Estimates for ideal, clean interfaces

Formula, Functional, Remark, Work per unit area to separate the interface into two free surfaces [J/m^2]
P63/mmc ZrNi3(10-10)/I41/amd TiO2(101) interface, ML-r2SCAN+rVV10, this method failed a lab check: work of separation, 2.02
P42/mnm RuO2(110) on R-3m RbHoSe2(10-14), ML-r2SCAN+rVV10, this method failed a lab check: work of separation, 1.03
Fm-3m Pt(110)/R-3m NaTmS2(10-14) interface, ML-r2SCAN+rVV10, this method failed a lab check: work of separation, 2.15
P4/nmm PbClF(001)/I4/mmm SnF4(001) interface, ML-r2SCAN+rVV10, -, 0.29